Estimated by a model fitted to DFT

{"formula": "MgO", "sg": "Fm-3m", "case": "In at a site normally held by Mg directly beside As on the Mg sublattice", "xc": "ML-estimated HSE06", "remark": "shallow levels aren't counted", "+4/+3 level, VBM-referenced [eV]": 1.63}